# Approximate values from a learned model for materials that may not exist (not simulated directly)

- Ba<sub>0.5</sub>Pb<sub>0.5</sub>Zr<sub>0.5</sub>Ge<sub>0.5</sub>O<sub>3</sub>/PbTiO<sub>3</sub> interface (substrate: CaZrO<sub>3</sub>(001)): an ML model of a dielectric-dependent hybrid with spin–orbit coupling (remark: this method failed a lab check) electron barrier from the first layer into the second -1.4 eV
- RbTbS<sub>2</sub>(10-14) (R-3m) on top of InGaP<sub>2</sub>(100) (P-4m2) [zincblende (110)]: ML-r2SCAN+rVV10 with HSE06 band edges (remark: 4f levels left out) valence offset (film less substrate) -1.1 eV
- Li<sub>4</sub>Be<sub>3</sub>Ga<sub>3</sub>Te<sub>2</sub>O<sub>16</sub> [P-1], neutral V<sub>O</sub>, O-rich: ML-r2SCAN defect formation energy 0.0 eV
- Na5MnS4 [Pmmn]: ML-r2SCANh (remark: without LO-TO splitting) top optical phonon 350 cm-1
- Gd<sub>2</sub>InSbO<sub>7</sub> [Imma]: ML-r2SCAN electronic permittivity by r2SCAN 4.1
- Mg<sub>3</sub>WN<sub>4</sub> [Pmn2<sub>1</sub>], substitutional vanadium impurity at the tungsten site: ML-HSE06 (remark: further charges may be stable) transition level above valence band (0/-1) 1.1 eV
- a-Te<sub>0.66</sub>Zn<sub>0.34</sub>O<sub>x</sub>: ML-r2SCAN (remark: a learned potential made the glass) static dielectric constant 18
- crystalline Ti<sub>3</sub>HfN<sub>4</sub>/amorphous Al<sub>2</sub>O<sub>3</sub> gate stack: ML-r2SCAN (remark: a learned potential made the glass; this method failed a lab check) effective work function 3.3 eV
- Sc<sub>4</sub>N<sub>2</sub>Se<sub>3</sub> [C2/m]: ML-r2SCAN hole mass 0.6 m_e
- MgCO<sub>3</sub>(10−14)–Mo(110) interface: ML-r2SCAN+rVV10 with HSE06 band edges electron barrier 2.3 eV
- KLa<sub>7</sub>Rh<sub>8</sub>SeS<sub>7</sub> [I-42m], neutral V<sub>Rh</sub>, Rh-rich: ML-r2SCAN defect formation energy -0.2 eV
- CdZn2SiS5 [P1], Th on S's site: an ML model of the study of a defect (r2SCAN+rVV10, against HSE06's band edges) (remark: further charges may be stable) defect's formation energy in mid-gap, under the growth that favours it 4.1 eV
- Ba<sub>0.5</sub>Sr<sub>0.5</sub>Zr<sub>0.5</sub>Hf<sub>0.5</sub>O<sub>3</sub>/KTaO<sub>3</sub> interface (substrate: PbSnO<sub>3</sub>(001)): an ML model of a dielectric-dependent hybrid with spin–orbit coupling (remark: this method failed a lab check) electron barrier from the first layer into the second -1.8 eV
- a-Ti–Sb–S (48 at.% Ti, 42 at.% Sb and 10 at.% S): ML-r2SCAN (remark: a learned potential made the glass) static dielectric constant 22
- In0.125Al0.875N/In0.25Al0.125Ga0.625N on GaN(0001): ML-HSE06 with spin–orbit coupling (remark: this method failed a lab check) electron barrier from the first layer into the second -1.1 eV
- SrLu<sub>2</sub>S<sub>4</sub> [Fddd], V<sub>Lu</sub>, in the growth that favours it most: ML-r2SCAN+rVV10 with HSE06 band edges (remark: further charges may be stable) formation energy with Fermi level in mid gap 2.0 eV
- KBiSe<sub>2</sub> (10-10) surface [P6<sub>3</sub>/mmc]: ML-r2SCAN+rVV10 surface energy 0.4 J/m2
- a-Zn<sub>0.5</sub>Hf<sub>0.27</sub>Al<sub>0.23</sub>O<sub>x</sub>: ML-r2SCAN with HSE06's shift (remark: a learned potential made the glass; this method failed a lab check) predicted Tauc gap 4.0 eV
- a-Y-Ta-Sr-O-N (cation ratio Y:Ta:Sr = 91:6:3, N/(N+O) = 0.15): ML-HSE06 (remark: a learned potential made the glass) predicted gap with tail states 3.7 eV
- Rb<sub>6</sub>Pb<sub>3</sub>Cl<sub>14</sub> [P3]: ML-r2SCAN+U predicted band gap 1.3 eV
- diamond(110)/Pd<sub>2</sub>Ga interface: ML-r2SCAN with HSE06 band edges (remark: this method failed a lab check) electron barrier 4.1 eV
- monolayer h-BN on Ca2N: ML-r2SCAN+rVV10 unrelaxed work of separation 0.4 J/m²
- Rh<sub>2</sub>MnTa [Fm-3m], interchange of one Ta atom and one Mn atom, charge: 0: ML-r2SCAN energy to exchange two nearby atoms 0.2 eV
- TiTa4Nb4 [I4/mmm]: ML-r2SCAN bulk modulus 175 GPa